| compound | space group | system | method | result |
|---|---|---|---|---|
| CuCrSnO₆ (copper chromium tin oxide) | P4₂nm | - | ML-r2SCAN+U | Young's modulus E 213 GPa |
| ZnH₄P₂O₄ | Ccce | - | ML-r2SCAN+rVV10 and r2SCAN | effective longitudinal optical phonon frequency 50.2 meV |
| TbSbO4 | Pbam | at 300 K | ML-r²SCAN | median v_g of heat-carrying phonons 2.97 km s⁻¹ |
| C₂H₂Cs₂N₁₀ | P2₁2₁2₁ | - | ML-r2SCAN+rVV10 | hole mass parallel to the c-axis 22.1 m0 |
| Ge₃TeSe₂ | P3m1 | - | ML-r²SCAN | n-type DOS effective mass 0.66 m0 |
| Zn3InGa8Si9Ag3 | P-3m1 | - | ML-r²SCAN | electrical resistivity times electron mean free path (ρ·λ) for transport along the best axis 20.6 ×10⁻¹⁶ Ω m² |
| MnCr₃Si₂Ag₂Rh₆ | P3m1 | - | ML-r²SCAN | electronic density of states at the Fermi level N(E_F) 0.467 per eV per atom |
| intermetallic Rh₁₅Sn₄Al | P4/mmm | - | ML-r²SCAN | interband contribution to ε_2 at 2 eV 32.2 |